Within ML-r2SCAN+U, O7Pb2V2 in C2/m is found to have an average speed of sound of 2.0 km/s. Within ML-r²SCAN, GaMn3Zr2 in R-3m is found to have an average speed of sound of 3.7 km/s. Ni2P2Zr in P-3m1 was studied in ML-r²SCAN, where its average speed of sound equals 3.9 km/s. Within ML-r2SCAN+rVV10, BiCLa4Se2 in P2/m is found to have an average speed of sound of 2.6 km/s. Within ML-r²SCAN, Ge3La2V2 in Cmcm is found to have an average speed of sound of 3.3 km/s. C3PtZr2 in C2/m was studied in ML-r²SCAN, where its average speed of sound equals 4.3 km/s. Br3NY2 in C2/m was studied in ML-r²SCAN, where its average speed of sound equals 2.1 km/s. Within ML-r2SCAN+rVV10, AsBaLi in P-6m2 is found to have an average speed of sound of 2.7 km/s. Within ML-r²SCAN, Ba2Ga3InSn4 in P-4m2 is found to have an average speed of sound of 1.7 km/s. CHfSeZr in P-3m1 was studied in ML-r²SCAN, where its average speed of sound equals 3.9 km/s. Within ML-r²SCAN, La6PtS14Sn2 in P3 is found to have an average speed of sound of 2.5 km/s. Within ML-r²SCAN, Al3BaGa in Cmcm is found to have an average speed of sound of 3.4 km/s.